# Neural-network predictions for materials that may not exist

Compound & Symmetry & Method & Resistivity scaling figure of merit ρλ for the best axis [×10⁻¹⁶ Ω m²] \\
\hline
La3Rh2Ag2Sn4 & P1 & ML-r2SCAN & 20.0 \\
Mg$_{3}$Au$_{2}$GaIn$_{3}$ & P$\bar{1}$ & ML-r2SCAN & 11.2 \\
La$_{2}$Hf$_{2}$Mg$_{12}$InSn & P$\bar{1}$ & ML-r2SCAN & 24.0 \\
SrAuGe3 & I4mm & ML-r2SCAN & 14.3 \\
Ca3Pt2Si3 & Cmcm & ML-r2SCAN & 11.4 \\
Li$_{7}$Zn$_{5}$Ga$_{12}$Ge$_{3}$Pd$_{3}$ & Cmcm & ML-r2SCAN & 16.3 \\
Ir$_{3}$Ga$_{2}$Al & P4/mmm & ML-r2SCAN & 16.4 \\
Zn$_{2}$MgTa$_{4}$ & I4/mcm & ML-r2SCAN & 10.5 \\
BaMgAu$_{3}$ & Cmcm & ML-r2SCAN & 17.9 \\
BaIr$_{2}$Ga$_{5}$ & Immm & ML-r2SCAN & 11.8 \\
Mg$_{5}$Au & C2/m & ML-r2SCAN & 11.0 \\
AlFeCoNi$_{16}$Ge$_{3}$ & R3m & ML-r2SCAN & 16.1 \\
FeIr$_{5}$Sb$_{4}$ & P4/mmm & ML-r2SCAN & 12.4 \\
SrZn$_{2}$ & I4$_{1}$/amd & ML-r2SCAN & 13.4 \\
Ca$_{3}$Au$_{4}$Ga$_{4}$ & P6$_{3}$mc & ML-r2SCAN & 16.0 \\
Hf9Zn6Sb7 & Pm & ML-r2SCAN & 22.4 \\
ScPt6Cu5 & P2/m & ML-r2SCAN & 10.2 \\
Ba$_{12}$Zn$_{15}$Ag$_{8}$Ru$_{5}$ & P4/mmm & ML-r2SCAN & 28.7 \\
MgIn$_{12}$Ni$_{3}$ & P4/mmm & ML-r2SCAN & 11.4 \\
Y8Sn5Bi & I-4 & ML-r2SCAN & 49.8 \\
BaTa$_{3}$V$_{3}$Sn$_{8}$ & P1 & ML-r2SCAN & 32.7 \\
Cs$_{2}$CuHfSe$_{4}$ & Fddd & ML-r2SCAN+rVV10 & 39.9 \\
Ti2Al4GaGe & R-3m & ML-r2SCAN & 16.3 \\
ordered Sr$_{0.5}$Ca$_{0.5}$Ag$_{5}$ & Pmmm & ML-r2SCAN & 8.9 \\
Zr$_{2}$Zn$_{3}$Ag$_{6}$Au$_{22}$ & P$\bar{3}$m1 & ML-r2SCAN & 15.2 \\
CoPt$_{9}$Cr$_{2}$ & P4/mmm & ML-r2SCAN & 7.6 \\
IrRhSi & Pnma & ML-r2SCAN & 11.9 \\
Zr$_{5}$InGa$_{2}$ & I4/mcm & ML-r2SCAN & 24.1 \\
Ba$_{8}$Rh$_{2}$Ir & Cm & ML-r2SCAN & 41.8 \\
Sr2CaAl2Ge2 & P6mm & ML-r2SCAN & 28.0 \\
CaRh6Sb3As & P-6m2 & ML-r2SCAN & 18.9 \\
CaNi$_{3}$Si$_{2}$ & P6$_{3}$/mmc & ML-r2SCAN & 8.2 \\